Within ML-DFT (r2SCAN), CuRuLa2 [P21/m] is found to have a mean interband ε2 from 800 to 2500 nm of 36. Within ML-HSE06+D3, C6H2O2Br4Se9S2 [C2] is found to have a density of 3.7 g/cm³. spinel-structured MgGa2O4(001) with a Pb(111) overlayer was studied in ML-r2SCAN+rVV10, where its spacing equals 3.1 Å. Within ML-r2SCAN+rVV10, ordered InS0.5Se0.5 [P-6m2] is found to have a predicted least direct gap slope with log volume of -0.1 eV. HfSr3 [Pm-3m] was studied in ML-DFT (r2SCAN), where its absorption of a small sphere in water (700 to 1350 nm) equals 7.5 μm²/μm³. Within ML-DFT (r2SCAN), YSr5Ga6 [C2/m] is found to have a reflectance (650 nm) of 61 %. Within ML-r2SCAN + spin-orbit coupling, YVO2(SeO3)2 [Aem2] is found to have a valence spin splitting of 0.0 meV. Within ML-DFT (r2SCAN), Sr2Zn2O2SeS [P3m1] is found to have an elastic constant (C13) of 39 GPa. Within ML-DFT (r2SCAN), Bi6Sb2SeS3 [C2/m] is found to have a permittivity at 633 nm (ε1) of 14. Within ML-DFT (r2SCAN), BaY2Si3O10 [P21/m] is found to have a vibrational free energy (1000 K) of -182 meV/atom. Within ML-r2SCAN+rVV10, Ba2Sr3Ga3 [P63/mcm] is found to have a predicted band gap with spin-orbit coupling of 0.0 eV. Ir4TbSr [R-3m] was studied in ML-DFT (r2SCAN), where its volume equals 18 Å³/atom. Within ML-r2SCAN+rVV10, NiTeSe4 [C2/m] is found to have a width of hyperbolic range of 0.00 eV. Within ML-DFT (r2SCAN), Ti16CaC8As7 [P-6m2] is found to have an absorption of a small sphere in water (700 to 1350 nm) of 6.1 μm²/μm³. PdHfCaO6 [P-31c] was studied in ML-DFT (r2SCAN), where its transverse sound speed equals 2.8 km/s. Rh3Ru2Pd4V6C5 [R3m] was studied in ML-DFT (r2SCAN), where its states at Fermi level with spin-orbit coupling equals 0.6 per eV per atom. Y2ScSrN [P4/mmm] was studied in ML-DFT (r2SCAN), where its reflectance (550 nm) equals 42 %. Within ML-r2SCAN+rVV10, B-type pentoxide-structured Nb2O5(100) with a K(110) overlayer (remark: this method failed a lab check) is found to have a work of adhesion (at most twice the metal's surface energy) of 0.30 J/m². Within ML-r2SCAN+U, FeCsO2 [P42/ncm] is found to have a widest phonon gap of 149 cm-1. BeCdS2 (110) [I-42d] was studied in ML-DFT (r2SCAN), where its filled surface states above valence top equals 0.21 eV. Within ML-r2SCAN+U, GaNi2LiO4 [Cmmm] (temp. 300 K) is found to have a frequency below which heat is carried (50%) of 76 cm-1. Within ML-DFT (r2SCAN), Ir3Ba4 [I-43d] is found to have a vibrational free energy (1000 K) of -606 meV/atom. Within ML-HSE06 + spin-orbit coupling, In0.9375Ga0.0625As0.3125P0.6875/GaAs on GaAs(001) is found to have a predicted second layer's gap of 1.3 eV. C10K9Cl2Nb3O5 [P-1] was studied in ML-r2SCAN+rVV10 shifted to the HSE06 gap, where its refractive index at long wavelengths equals 2.0.